Estimated by a model fitted to DFT

| Crystal | Functional | Remark | Work of interfacial separation [J/m2] |
|---|---|---|---|
| Nb3B4(001)/hexagonal Co(0001) junction | ML-estimated r²SCAN+rVV10 | - | 4.35 |
| CuInO2(11-20)/orthorhombic SrZrO3(010) junction | ML-estimated r²SCAN+rVV10 | - | 1.36 |
| HfB2(10-11)/ScGe(111) junction | ML-estimated r²SCAN+rVV10 | - | 2.4 |
| Nb3Au(100)/Na(100) junction | ML-estimated r²SCAN+rVV10 | - | 1.42 |
| Ta2C(01-11)/Al4C3(0001) junction | ML-estimated r²SCAN+rVV10 | this method failed a lab check: work of separation | 2.03 |
| BaMg2As2(0001)/SrTiO3(110) junction | ML-estimated r²SCAN+rVV10 | - | 0.95 |
| BaAg5(10-10)/Ag2BaS2(0001) junction | ML-estimated r²SCAN+rVV10 | this method failed a lab check: work of separation | 1.42 |
| CuInSe2(110)/NaCl(100) junction | ML-estimated r²SCAN+rVV10 | - | 0.29 |
| As2Te3(100)/AgScSe2(0001) junction | ML-estimated r²SCAN+rVV10 | - | 0.55 |
| BaPd(010)/Ni3Ge(100) junction | ML-estimated r²SCAN+rVV10 | - | 2.09 |
| HoS(100)/Fe(110) junction | ML-estimated r²SCAN+rVV10 | - | 2 |
| YGa2(0001)/MnAs(10-10) junction | ML-estimated r²SCAN+rVV10 | - | 2.12 |
| BaPd(010)/ScRh3(111) junction | ML-estimated r²SCAN+rVV10 | - | 1.76 |
| Pm-3n Mo3Ge(111) on Fm-3m DyH2(111) | ML-estimated r²SCAN+rVV10 | - | 2.74 |
| P6/mmm YB2(11-20) on I41md NbAs(103) | ML-estimated r²SCAN+rVV10 | - | 2.05 |
| R-3m NaHF2(11-20) on C2/m SrBi2O4(100) | ML-estimated r²SCAN+rVV10 | - | 0.26 |